Estimates for ideal, clean interfaces

At the ML-estimated r2SCAN+rVV10 level, Al3Sc(111) in contact with anatase-type TiO2(101) (remark: this method failed a lab check: a work of adhesion's change between two substrates) shows a W_sep of 1.32 J m⁻². According to ML-estimated r2SCAN+rVV10, SrMoO4(001) with a ZrTe(10-10) overlayer (remark: this method failed a lab check: work of separation) has a W_sep of 0.43 J m⁻². At the ML-estimated r2SCAN+rVV10 level, MgS(100) with a Sb(0001) overlayer (remark: this method failed a lab check: work of separation) shows a W_sep of 0.33 J m⁻². According to ML-estimated r2SCAN+rVV10, Li(110) on MoB(110) (α-MoB structure) (remark: this method has passed no lab check, and failed one on pairs that react) has a W_sep of 2.44 J m⁻².